Estimated by a model fitted to DFT

Formula  Functional  Remark  Work of separation [J/m²]
I4/mmm In (110)/Fm-3m K2PtCl6 (111) interface  ML-estimated r2SCAN+rVV10  this method failed a lab check: work of separation  0.38
Pm-3m TbHg (111)/R-3m As (0001) interface  ML-estimated r2SCAN+rVV10  -  1.99
Pm-3m LaZn (111)/Pnnm Ti2Se (010) interface  ML-estimated r2SCAN+rVV10  -  2.29
NiAl (110)–IrO2 (110) interface  ML-estimated r2SCAN+rVV10  this method has passed no lab check, and failed one on pairs that react  3.09